Estimated by a model fitted to DFT

Within ML-hybrid DFT (HSE06), Ag on B's site next to interstitial C in cubic BAs (F-43m) is found to have an association energy (EF at the CBM, isolated defects minus complex) of 0.59 eV.
Lutetium at the silicon position neighboring sodium at the silicon position (Lu_Si–Na_Si) in Si2N2O (Cmc21) was studied in ML-hybrid DFT (HSE06), where its association energy (Lu_Si^{0} + Na_Si^{+} ⇌ (Lu_Si–Na_Si)^{+}, isolated defects minus complex) equals 1.36 eV.
Carbon at the silicon position neighboring zirconium at the silicon position (C_Si–Zr_Si) in β-Si3N4 was studied in ML-predicted hybrid DFT (HSE06), where its association energy (C_Si^{2-} + Zr_Si^{0} ⇌ (C_Si–Zr_Si)^{2-}, isolated defects minus complex) equals 1.83 eV.
Within ML-predicted hybrid DFT (HSE06), In on Hf's site next to La on Hf's site in monoclinic HfO2 (P21/c) is found to have an association energy (EF at the CBM, isolated defects minus complex) of -0.06 eV.
Aluminum at the silicon position neighboring manganese at the silicon position (Al_Si–Mn_Si) in hafnon (HfSiO4) was studied in ML-estimated hybrid DFT (HSE06), where its association energy (neutral defects, isolated defects minus complex) equals 1.6 eV.
Within surrogate hybrid DFT (HSE06), Ca on Zn's site next to a vacancy of O in wurtzite ZnO (P63mc) is found to have an association energy (EF at midgap, isolated defects minus complex) of 0.09 eV.
The chromium interstitial neighboring the hydrogen interstitial (Cr_i–H_i) in C (Fd-3m) was studied in surrogate hybrid DFT (HSE06), where its association energy (neutral defects, isolated defects minus complex) equals 3.53 eV.
Ca on Ga's site next to interstitial C in zinc-blende GaAs (F-43m) was studied in ML-estimated hybrid DFT (HSE06), where its association energy (neutral defects, isolated defects minus complex) equals 1.04 eV.
Aluminum at the silicon position neighboring bismuth at the silicon position (Al_Si–Bi_Si) in 4H-SiC was studied in ML-predicted hybrid DFT (HSE06), where its association energy (Al_Si^{-} + Bi_Si^{+} ⇌ (Al_Si–Bi_Si)^{0}, isolated defects minus complex) equals 0.49 eV.
Within surrogate hybrid DFT (HSE06), interstitial Ga next to interstitial vanadium (V, which isn't a vacancy) in beta-Ga2O3 (C2/m) is found to have an association energy (Ga_i^{3+} + vanadium_i^{+} ⇌ (Ga_i–vanadium_i)^{4+}, isolated defects minus complex) of -0.58 eV.
Within ML-predicted hybrid DFT (HSE06), As on N's site next to Sr on Al's site in wurtzite AlN (P63mc) is found to have an association energy (As_N^{3+} + Sr_Al^{+} ⇌ (As_N–Sr_Al)^{4+}, isolated defects minus complex) of 2.47 eV.
Se on Sb's site next to Si on Sb's site in zinc-blende GaSb (F-43m) was studied in ML-hybrid DFT (HSE06), where its association energy (Se_Sb^{+} + Si_Sb^{-} ⇌ (Se_Sb–Si_Sb)^{0}, isolated defects minus complex) equals 0.2 eV.
Carbon at the oxygen position neighboring the chromium interstitial (C_O–Cr_i) in alpha-quartz GeO2 was studied in ML-predicted hybrid DFT (HSE06), where its association energy (neutral defects, isolated defects minus complex) equals 3.14 eV.
Within ML-predicted hybrid DFT (HSE06), interstitial Mn next to interstitial Ni in cubic Y2O3 (Ia-3) is found to have an association energy (Mn_i^{+} + Ni_i^{+} ⇌ (Mn_i–Ni_i)^{2+}, isolated defects minus complex) of 0.09 eV.
Fluorine at the oxygen position neighboring scandium at the silicon position (F_O–Sc_Si) in alpha-quartz SiO2 (P3221) was studied in surrogate hybrid DFT (HSE06), where its association energy (EF at the VBM, isolated defects minus complex) equals 1.25 eV.
Within ML-predicted hybrid DFT (HSE06), Ti on Ga's site next to interstitial K in wurtzite GaN (P63mc) is found to have an association energy (Ti_Ga^{+} + K_i^{+} ⇌ (Ti_Ga–K_i)^{2+}, isolated defects minus complex) of -0.33 eV.
Silver at the zirconium position neighboring nitrogen at the oxygen position (Ag_Zr–N_O) in monoclinic ZrO2 (P21/c) was studied in ML-hybrid DFT (HSE06), where its association energy (Ag_Zr^{-} + N_O^{3+} ⇌ (Ag_Zr–N_O)^{2+}, isolated defects minus complex) equals 3.44 eV.
Within surrogate hybrid DFT (HSE06), oxygen at the sulfur position neighboring strontium at the molybdenum position (O_S–Sr_Mo) in molybdenite (MoS2) (P63/mmc) is found to have an association energy (O_S^{0} + Sr_Mo^{2-} ⇌ (O_S–Sr_Mo)^{2-}, isolated defects minus complex) of 0.9 eV.
Within ML-predicted hybrid DFT (HSE06), phosphorus at the cadmium position neighboring the cobalt interstitial (P_Cd–Co_i) in zincblende CdTe is found to have an association energy (EF at midgap, isolated defects minus complex) of -0.02 eV.
W on Al's site next to a vacancy of O in theta-Al2O3 (C2/m) was studied in ML-predicted hybrid DFT (HSE06), where its association energy (neutral defects, isolated defects minus complex) equals 1.39 eV.
Hafnium at the magnesium position neighboring indium at the magnesium position (Hf_Mg–In_Mg) in rocksalt MgO was studied in ML-predicted hybrid DFT (HSE06), where its association energy (neutral defects, isolated defects minus complex) equals 0.51 eV.
Within surrogate hybrid DFT (HSE06), copper at the titanium position neighboring manganese at the titanium position (Cu_Ti–Mn_Ti) in anatase TiO2 is found to have an association energy (EF at midgap, isolated defects minus complex) of 0.3 eV.
Within surrogate hybrid DFT (HSE06), titanium at the indium position neighboring the nitrogen interstitial (Ti_In–N_i) in c-In2O3 is found to have an association energy (Ti_In^{+} + N_i^{+} ⇌ (Ti_In–N_i)^{2+}, isolated defects minus complex) of 0.12 eV.
Within estimated hybrid DFT (HSE06), a boron substitutional neighboring the chlorine interstitial (B_Si–Cl_i) in Si-I is found to have an association energy (neutral defects, isolated defects minus complex) of 1.84 eV.